Machine-learning estimates for real and hypothetical materials.

With ML-DFT (r2SCAN), we obtain for the (10-1) surface of LaNb3O9 (P21/m) an ionization potential of 6.53 eV.

With ML-r2SCAN+U+rVV10, we obtain for monoclinic Mo₂O₂BrCl₅(010) (Pc) an ionization potential of 7.11 eV.

Calculations on orthorhombic InBaO₂(001) (Pnma) with ML-r2SCAN+rVV10 yield an ionization potential of 4.18 eV.

Calculations on trigonal Cs₇CaCu₇Sn₃P₁₄S₄₆(101̄2) (P3̄m1) with ML-r2SCAN+rVV10 yield an ionization potential of 4.88 eV.

Calculations on the (001) surface of Na7Ca2H11 (I4/mmm) with ML-r2SCAN+rVV10 yield an ionization potential of 4.51 eV.

Calculations on orthorhombic Li₆OTe₂(001) (Cmce) with ML-DFT (r2SCAN) yield an ionization potential of 4.74 eV.

Calculations on orthorhombic CuInZrS₃(010) (Cmcm) with ML-DFT (r2SCAN) yield an ionization potential of 4.65 eV.

With ML-DFT (r2SCAN), we obtain for rhombohedral Y₃Si₂C₂N₃(112̄0) (R3m) an ionization potential of 3.29 eV.

With ML-r2SCAN+rVV10, we obtain for monoclinic Sr₂GeTe₂Se₂(201) (P2₁/m) an ionization potential of 4.56 eV.

With ML-DFT (r2SCAN), we obtain for the (10-12) surface of BeCa2O3 (P-3m1) an ionization potential of 4.27 eV.

With ML-DFT (r2SCAN), we obtain for orthorhombic MgAl₃ON₃(001) (Pmn2₁) an ionization potential of 5.08 eV.

Calculations on orthorhombic Cu(VO₃)₂(001) (Cmc2₁) with ML-r2SCAN+U yield an ionization potential of 7.97 eV.

With ML-DFT (r2SCAN), we obtain for tetragonal Mg₂Be₄Ge₃S₁₂(100) (P4) an ionization potential of 6.37 eV.

With ML-r2SCAN+U, we obtain for rhombohedral Sr₃Ga₂O₆(011̄2) (R3̄m) an ionization potential of 4.49 eV.

With ML-r2SCAN+rVV10, we obtain for rhombohedral CaIn₂S₄(0001) (R3̄m) an ionization potential of 5.84 eV.

Calculations on monoclinic ScGd₃Te₆(131) (C2/m) with ML-DFT (r2SCAN) yield an ionization potential of 5.24 eV.